Predictions of a model fitted to DFT for materials that may not exist

Formula	Symmetry	Theory	ΔHf [eV atom⁻¹]
Ba3BP3O12	Ibca	ML-r2SCAN	-3.0
La4CuAl3	P4/mmm	ML-r2SCAN	-0.3